Surrogate-model predictions

{"formula": "Fm3̄m Al(100) deposited on I4/mmm Hf₃Te₂(001)", "xc": "surrogate r2SCAN+rVV10", "W_sep [J m-2]": 0.4}
{"formula": "P4/mmm CoPt(101) deposited on P3̄m1 Ge₂As₂Te₅(0001)", "xc": "surrogate r2SCAN+rVV10", "remark": "this method failed a lab check: work of separation", "W_sep [J m-2]": 1.4}
{"formula": "P4₂/mnm V₈N(100) deposited on P4̄m2 InGaAs₂(112) [zincblende (110)]", "xc": "surrogate r2SCAN+rVV10", "remark": "this method failed a lab check: work of separation", "W_sep [J m-2]": 3.2}
{"formula": "Im3̄m W(100) deposited on P3̄m1 Co₂AlSi₂(112̄0)", "xc": "surrogate r2SCAN+rVV10", "W_sep [J m-2]": 4.5}
{"formula": "Pm3̄m MgAg(100) deposited on P6₃/mmc Hf(0001)", "xc": "surrogate r2SCAN+rVV10", "W_sep [J m-2]": 2.8}
{"formula": "Pa3̄ SrN₂O₆(100) deposited on Pnma MoO₃(100)", "xc": "surrogate r2SCAN+rVV10", "W_sep [J m-2]": 0.2}
{"formula": "Pm3̄n W(100) deposited on Pm3̄m CsPbCl₃(100)", "xc": "surrogate r2SCAN+rVV10", "remark": "this method failed a lab check: work of separation", "W_sep [J m-2]": 1.5}
{"formula": "Pnma Co₂Si(101) deposited on Im3̄m Na(110)", "xc": "surrogate r2SCAN+rVV10", "W_sep [J m-2]": 1.6}
{"formula": "P6/mmm BaAg₅(112̄1) deposited on P3̄m1 Rb₂PtC₂(101̄0)", "xc": "surrogate r2SCAN+rVV10", "remark": "this method failed a lab check: work of separation", "W_sep [J m-2]": 0.5}
{"formula": "Pnma BaCl2(001) on P63mc MgTe(10-10)", "xc": "surrogate r2SCAN+rVV10", "W_sep [J m-2]": 0.8}
{"formula": "C2/c SrGa4O7(100) on P63/mmc BaNiO3(10-10)", "xc": "surrogate r2SCAN+rVV10", "W_sep [J m-2]": 1.2}
{"formula": "I4/mcm Ta₅Si₃(110) deposited on C2/m CoGe(100)", "xc": "surrogate r2SCAN+rVV10", "W_sep [J m-2]": 4.1}